Q: What does ML-r2SCAN give for Ca8Zn (space group Amm2)?
A: The Poisson ratio is 0.291.

Task: estimate the ML-r2SCAN result for La5Hf (space group Cmmm).
Answer: Poisson ratio 0.252